GaZn5Pt6 in Cmmm, No. 65
functional: ML-DFT-r2SCAN
reflectance (550 nm): 51.6 %